compound  symmetry  method  highest longitudinal piezoelectric coefficient g [mV m/N]
CaAl4O7  Pmn21  ML-DFT (r2SCAN)  240